Neither calculated nor measured, every value below is a machine-learned model's estimate of what the named method would find. Some random noise has been added.

The table lists the estimated r²SCAN interfacial segregation energy for the WGe2/Si(111) interface with N on a host lattice site (remark: an idealized interface) as -1.9 eV.
Q: What is the estimated r²SCAN minimum segregation energy (interface minus semiconductor interior, at the most favourable site) for the GdSi2/Si(001) interface with an interstitial Au atom (remark: an idealized interface)? A: about -4.1 eV.
For substitutional In on the Si site at the interface that Si(110) forms with Sr5Ge3 (relaxed from COD 8101451) (remark: an idealized interface), we find the estimated r²SCAN segregation energy (dopant energy at the best interface site minus that inside the semiconductor) to be -1.9 eV.
With the estimated r²SCAN functional, the segregation energy (best interface site versus semiconductor bulk, negative values favour pile-up) for an interface between Hf5Si3 and Ge(001) containing Te on the Ge sublattice (remark: an idealized interface) works out to -2.5 eV.
System: the Ta interstitial at the junction of Fe3Si and Si(111) (remark: an idealized interface); functional: estimated r²SCAN; bulk-to-interface transfer energy (dopant energy at the best interface site minus that in the semiconductor): -4.9 eV.
In estimated r²SCAN, the dopant segregation energy (positive if the dopant prefers the semiconductor interior to every interface site) associated with interstitial Ru where ScNi2Ga meets Si(110) (remark: an idealized interface) is -2.66 eV.
